# Output of a DFT surrogate for known or invented materials

| crystal | space group | case | functional | remark | result |
|---|---|---|---|---|---|
| LaInO3 | R-3c | temperature: 300 | ML-DFT-r2SCAN | - | isotope-pure κph at room temperature, averaged over directions (BTE, r2SCAN) 2.5 W/mK |
| BiTe | P-1, triclinic | - | ML-r2SCAN+rVV10 | without LO-TO splitting | highest optical phonon frequency at Γ 140 cm^-1 |
| PdS2 monolayer supported on RuAl (110) | - | - | ML-r2SCAN+rVV10 with HSE06 band edges | this method failed a lab check | Schottky barrier to the conduction band 0.8 eV |
| In0.625Al0.375As/In0.5Ga0.5As heterojunction, (110) orientation, at the in-plane lattice constant of GaAs | - | - | ML-HSE06 + SOC | this method failed a lab check | conduction band discontinuity ΔEc (positive if higher in In0.5Ga0.5As) -0.2 eV |
| non-crystalline B15C5Fe80 | - | - | ML-DFT-r2SCAN | a learned potential made the glass | formation energy 0.1 eV per atom |
| Sr3CeMg3Al5Au6 | I-4m2 | (100) surface | ML-r2SCAN+rVV10 | - | surface energy per unit area 1.1 J/m^2 |
| In0.25Ga0.75As/AlAs0.75P0.25 heterojunction, (001) orientation, at the in-plane lattice constant of InP | - | - | ML-HSE06 + SOC | this method failed a lab check | valence band discontinuity ΔEv (positive if higher in In0.25Ga0.75As) 0.5 eV |
| MnPd8Sb2 | Imm2, orthorhombic | Pd/Sb site exchange, charge: 0 | ML-DFT-r2SCAN | - | formation energy of a pair of neighbouring anti-site defects 1.5 eV |